Estimated by a model fitted to DFT

film of Nb(100) on Sn(101) | estimated r2SCAN+rVV10 | work per unit area to separate the interface into two free surfaces 3.24 J/m²
film of CoSn₂(110) on Na₂PtO₂(011) | estimated r2SCAN+rVV10 (remark: this method failed a lab check: work of separation) | work per unit area to separate the interface into two free surfaces 0.72 J/m²
film of Ni₃C(101̄4) on TaB₂(0001) | estimated r2SCAN+rVV10 | work per unit area to separate the interface into two free surfaces 4.94 J/m²
film of Cu₆Sn₅(100) on NbAs(001) | estimated r2SCAN+rVV10 | work per unit area to separate the interface into two free surfaces 3.12 J/m²
film of Zr(0001) on TaS₂(0001) | estimated r2SCAN+rVV10 | work per unit area to separate the interface into two free surfaces 4.2 J/m²
film of Ni(110) on SrGa₄(112) | estimated r2SCAN+rVV10 | work per unit area to separate the interface into two free surfaces 3.15 J/m²
film of β-Co(111) on BaAg₂(011) | estimated r2SCAN+rVV10 | work per unit area to separate the interface into two free surfaces 1.91 J/m²
Pnma TiB(101) on P63/mmc Hf(10-10) | estimated r2SCAN+rVV10 | work per unit area to separate the interface into two free surfaces 5.07 J/m²
film of LaH₂(110) on ZnSnP₂(110) | estimated r2SCAN+rVV10 (remark: this method failed a lab check: work of separation) | work per unit area to separate the interface into two free surfaces 2.06 J/m²
film of monoclinic HfZrO₄(001) [ferroelectric hafnia (100)] on Sr₃BiN(100) | estimated r2SCAN+rVV10 | work per unit area to separate the interface into two free surfaces 2.02 J/m²
R-3m Sb(0001) on P63/mcm Ti5Si3(0001) | estimated r2SCAN+rVV10 | work per unit area to separate the interface into two free surfaces 2.15 J/m²
film of CuAu(101) on Ti₂O₃(112̄0) | estimated r2SCAN+rVV10 | work per unit area to separate the interface into two free surfaces 1.87 J/m²
film of RuO₂(100) on InSb(110) | estimated r2SCAN+rVV10 (remark: this method failed a lab check: work of separation) | work per unit area to separate the interface into two free surfaces 1.43 J/m²
film of ZrGe₂(010) on tetragonal YSi₂(101) | estimated r2SCAN+rVV10 | work per unit area to separate the interface into two free surfaces 2.37 J/m²
film of Fe₃Al₂Si₄(001) on RbSmS₂(0001) | estimated r2SCAN+rVV10 (remark: this method failed a lab check: work of separation) | work per unit area to separate the interface into two free surfaces 0.35 J/m²
film of SrPd₂(110) on Bi₂Al₄O₉(010) | estimated r2SCAN+rVV10 (remark: this method failed a lab check: work of separation) | work per unit area to separate the interface into two free surfaces 1.89 J/m²
film of Ga(010) on PbO(001) (litharge type) | estimated r2SCAN+rVV10 (remark: this method failed a lab check: a work of adhesion's change between two substrates) | reversible work per unit area to separate the interface into two free surfaces 0.43 J/m²
film of CuAu₃(111) on SrN₂O₆(111) | estimated r2SCAN+rVV10 (remark: this method failed a lab check: work of separation) | work per unit area to separate the interface into two free surfaces 0.33 J/m²
film of AuBr(001) on Cs₂O(101̄4) | estimated r2SCAN+rVV10 | work per unit area to separate the interface into two free surfaces 0.56 J/m²
film of SrSnO₃(001) on Mg₂GeO₄(110) | estimated r2SCAN+rVV10 | work per unit area to separate the interface into two free surfaces 3.14 J/m²
film of Bi₂Ru₂O₇(111) on TlBiS₂(0001) | estimated r2SCAN+rVV10 (remark: this method failed a lab check: work of separation) | work per unit area to separate the interface into two free surfaces 0.4 J/m²
Pm-3m Ni3Ge(110) on I4/mmm TiAl3(001) | estimated r2SCAN+rVV10 | work per unit area to separate the interface into two free surfaces 4.69 J/m²
film of TmTl(111) on B₆O(101̄1) | estimated r2SCAN+rVV10 (remark: this method failed a lab check: work of separation) | work per unit area to separate the interface into two free surfaces 3.31 J/m²
Pm-3m LaMg(100) on P63mc Ru7B3(10-10) | estimated r2SCAN+rVV10 | work per unit area to separate the interface into two free surfaces 3.87 J/m²
Pnnm CrB4(101) on Fd-3m NdPt2(100) | estimated r2SCAN+rVV10 | work per unit area to separate the interface into two free surfaces 3.54 J/m²
film of HfGe₂(010) on MgPdF₆(011̄2) | estimated r2SCAN+rVV10 (remark: this method failed a lab check: work of separation) | work per unit area to separate the interface into two free surfaces 4.68 J/m²
P63/mmc Er(0001) on C2/m Ni3Sn4(100) | estimated r2SCAN+rVV10 | work per unit area to separate the interface into two free surfaces 3.35 J/m²
P-4m2 CdZnTe2(001) [zincblende (100)] on I-43m Ca4Al6O13(100) | estimated r2SCAN+rVV10 | work per unit area to separate the interface into two free surfaces 0.78 J/m²
film of LiPb(112̄0) on NbGe₂(101̄0) | estimated r2SCAN+rVV10 | work per unit area to separate the interface into two free surfaces 1.58 J/m²
film of Al₃Sc(111) on BeO(112̄0) (wurtzite type) | estimated r2SCAN+rVV10 (remark: this method failed a lab check: a work of adhesion's change between two substrates) | reversible work per unit area to separate the interface into two free surfaces 0.59 J/m²
film of Sb(0001) on CaTiO₃(100) (orthorhombic perovskite type) | estimated r2SCAN+rVV10 (remark: this method failed a lab check: a work of adhesion's change between two substrates) | reversible work per unit area to separate the interface into two free surfaces 0.33 J/m²
film of GaS(0001) on B₆P(0001) | estimated r2SCAN+rVV10 | work per unit area to separate the interface into two free surfaces 1.01 J/m²